To the reader: each result here is what a machine-learned model estimates the named functional would give, not a calculation or measurement. Some random noise has been added.

We report the estimated r2SCAN relaxed work of adhesion for an overlayer of Mo(110) on NbB(010) (CrB structure) with 2.4e14 B atoms per square centimetre at the buried interface (remark: not checked against measurements) as 4.3 J/m².
The table lists the estimated r2SCAN+rVV10 relaxed film-substrate work of separation for an interface holding P at an areal density of 11.0 nm^-2 between Mg(0001) and V-ended V3Si(001) (A15 structure) (remark: this method has passed no lab check, and failed one on pairs that react) as about 1.5 J/m2.
Estimated r2SCAN+rVV10 interfacial work of separation (both surfaces relaxed, impurity retained by the one that binds it more strongly) for a film of Cr(110) on Y2SiO5(001) (X2 oxyorthosilicate structure) with an amount of Cr equivalent to 0.29 ML at the interface (remark: this method failed a lab check: a work of adhesion's change between two substrates): 1.9 J/m2.
Turning to Cu(111) bonded to aluminium diboride-type MgB2(10-11) with Cl at 0.25 monolayer coverage in between (remark: not checked against measurements), the estimated r2SCAN film-substrate work of separation (including relaxation, with the impurity remaining on the surface where it is more stable) amounts to 0.1 J/m2.
Using estimated r2SCAN+rVV10, we find that the relaxed work of adhesion for FeSi-type CoSi(110) coated with Cd(0001), with an amount of Mn equivalent to 0.18 ML at the boundary (remark: this method has passed no lab check, and failed one on pairs that react) is 1.57 J/m².
Density functional theory with estimated r2SCAN puts the relaxed interfacial work of separation for NiAl(110) deposited over an amount of S equivalent to 2/3 ML on fluorite-type CoSi2(110) (remark: not checked against measurements) at 0.5 J/m2.
Property: work of adhesion (energy per area to part the interface into relaxed surfaces, leaving the impurity where the energy is lower); system: Au(111)/Mo-ended A15-type Mo3Si(001) with C at an areal density of 3.5 nm^-2 between film and substrate (remark: not checked against measurements); estimated r2SCAN value: 1.8 J/m².
The short answer is that the estimated r2SCAN+rVV10 relaxed work of separation (cost per unit area of detaching the film, with the impurity on the more favourable face) for Sn(100) on CaF2(111) (fluorite structure) with a sheet density of 3.5e14 S atoms per cm² trapped beneath the film (remark: this method failed a lab check: a work of adhesion's change between two substrates) is about 0.2 J/m2.
